Surrogate-model predictions

* cubic LuPd(110) on top of cubic ZnS(110): ML-estimated r²SCAN+rVV10 (remark: this method failed a lab check: work of separation) interfacial work of separation 1.6 J/m²
* I4/mmm VNi3(101) on P6222 NbSi2(10-11): ML-estimated r²SCAN+rVV10 interfacial work of separation 5 J/m²
* orthorhombic ZrPtGe(101) on top of cubic YPd3(100): ML-estimated r²SCAN+rVV10 interfacial work of separation 3.3 J/m²
* Rh(001) deposited on MoN(10−10): ML-estimated r²SCAN+rVV10 (remark: this method has passed no lab check, and failed one on pairs that react) interfacial work of separation 3.8 J/m²